Machine-learning estimates, not calculations

We ran surrogate HSE on interstitial vanadium adjacent to interstitial F in 4H-carborundum and found that its pair binding energy (> 0 is attractive) for EF at the CBM is 0.62 eV.
We ran ML-estimated HSE on interstitial Fe adjacent to interstitial Cr in baddeleyite-type hafnium(IV) oxide (remark: shallow levels aren't counted) and found that its acceptor ionization energy (0/1−) is 4.92 eV.